We used a machine-learned model to estimate what the named method would give for every value below; these are not calculations or measurements. Some random noise has been added.

The ML-DFT (r2SCAN) prediction for the relaxed adhesion energy (work per area to split the interface, minimized over which surface keeps the impurity) of Ba(110) on B-terminated aluminium diboride-type VB2(0001) with an amount of N equivalent to 1.50 ML between them (remark: not checked against measurements) is 1.9 J/m².
Note on Ce(001) on anti-CdI2-type Ta2C(01-11) with a sheet density of 7.7e14 B atoms per cm² where the two meet (remark: not checked against measurements): work of separation after relaxation with ML-DFT (r2SCAN) is 3.1 J/m².
System: the Cu(001)/SiC(11-20) (4H type) boundary decorated with 0.62 ML of B (remark: not checked against measurements); functional: ML-DFT (r2SCAN); relaxed separation work (lower of the values for leaving the impurity on the film or on the substrate): 2.5 J/m².
The ML-DFT (r2SCAN) data give the relaxed separation work for the Bi(0001)/MgB-terminated aluminium diboride-type MgB2(10-14) interface after the addition of B at a coverage of 0.50 ML (remark: not checked against measurements) as 0.9 J/m².
